Estimated by a model fitted to DFT

- hafnon (HfSiO₄), complex formed by La replacing Hf and W replacing Hf (La_Hf–W_Hf): ML-HSE06 hybrid DFT (remark: shallow levels aren't counted) (-/2-) level relative to the valence band maximum 5.89 eV
- argutite (GeO₂), complex formed by Ga replacing Ge and Zn replacing Ge (Ga_Ge–Zn_Ge): ML-estimated HSE06 hybrid DFT (remark: shallow levels aren't counted) (0/-) level relative to the valence band maximum 0.64 eV
- c-Si, complex formed by substitutional Pd and Cr in an interstitial position (Pd_Si–Crᵢ): ML-estimated HSE06 hybrid DFT (remark: shallow levels aren't counted) (+/0) level relative to the valence band maximum 0.36 eV
- cubic InP [F-43m], complex formed by B replacing In and Be replacing In (B_In–Be_In): ML-predicted HSE06 hybrid DFT (remark: shallow levels aren't counted) (+/-) level relative to the valence band maximum 0.07 eV
- m-ZrO₂, complex formed by B replacing Zr and Sn replacing Zr (B_Zr–Sn_Zr): ML-predicted HSE06 hybrid DFT (remark: shallow levels aren't counted) (+/0) level relative to the valence band maximum 0.81 eV
- HfZrO₄ [Pc], complex formed by B replacing Zr and Si replacing Hf (B_Zr–Si_Hf), alloy in an ordered configuration: estimated HSE06 hybrid DFT (remark: shallow levels aren't counted) (3-/4-) level relative to the valence band maximum 5.53 eV
- monoclinic HfO₂ [P2₁/c], complex formed by Re replacing Hf and Sn replacing Hf (Re_Hf–Sn_Hf): ML-estimated HSE06 hybrid DFT (remark: shallow levels aren't counted) (2-/3-) level relative to the valence band maximum 5.19 eV
- alpha-Al2O3 [R-3c], Ba on Al's site next to interstitial O: ML-predicted HSE06 hybrid DFT (remark: shallow levels aren't counted) (0/-) level relative to the valence band maximum 2.04 eV
- wurtzite AlN [P63mc], I on N's site next to a vacancy of N: estimated HSE06 hybrid DFT (remark: shallow levels aren't counted) (5+/3+) level relative to the valence band maximum 0.2 eV
- 4H-SiC, complex formed by I replacing Si and H in an interstitial position (I_Si–Hᵢ): estimated HSE06 hybrid DFT (remark: shallow levels aren't counted) (0/-) level relative to the valence band maximum 2.89 eV
- molybdenite (MoS₂) [P6₃/mmc], complex formed by Re replacing Mo and Ti replacing Mo (Re_Mo–Ti_Mo): ML-predicted HSE06 hybrid DFT (remark: shallow levels aren't counted) (0/-) level relative to the valence band maximum 0.21 eV
- monoclinic Ga₂O₃, complex formed by Ba replacing Ga and Zn replacing Ga (Ba_Ga–Zn_Ga): ML-HSE06 hybrid DFT (remark: shallow levels aren't counted) (-/2-) level relative to the valence band maximum 1.93 eV
- wurtzite ZnO [P6₃mc], complex formed by Hf replacing Zn and Co in an interstitial position (Hf_Zn–Coᵢ): ML-predicted HSE06 hybrid DFT (remark: shallow levels aren't counted) (4+/3+) level relative to the valence band maximum 0.61 eV
- BN [F-43m], C on N's site next to interstitial Ni: estimated HSE06 hybrid DFT (remark: shallow levels aren't counted) (0/-) level relative to the valence band maximum 4.34 eV
- C [Fd-3m], Al on C's site next to Zn on C's site: ML-predicted HSE06 hybrid DFT (remark: shallow levels aren't counted) (+/0) level relative to the valence band maximum 0.57 eV
- α-quartz SiO₂ [P3₂21], complex formed by N replacing O and N in an interstitial position (N_O–Nᵢ): ML-predicted HSE06 hybrid DFT (remark: shallow levels aren't counted) (+/0) level relative to the valence band maximum 2.74 eV
- CaF₂ [Fm-3m], complex formed by C replacing F and Mn replacing Ca (C_F–Mn_Ca): ML-predicted HSE06 hybrid DFT (remark: shallow levels aren't counted) (2+/+) level relative to the valence band maximum 4.38 eV
- bixbyite In2O3 [Ia-3], S on O's site next to a vacancy of In: ML-estimated HSE06 hybrid DFT (remark: shallow levels aren't counted) (+/-) level relative to the valence band maximum 2.4 eV
- cubic AlAs, complex formed by an As vacancy defect and vanadium in an interstitial position: ML-estimated HSE06 hybrid DFT (remark: shallow levels aren't counted) (2+/+) level relative to the valence band maximum 0.58 eV
- sinoite (Si₂N₂O), complex formed by K replacing Si and Sn replacing Si (K_Si–Sn_Si): ML-HSE06 hybrid DFT (remark: shallow levels aren't counted) (-/2-) level relative to the valence band maximum 2.94 eV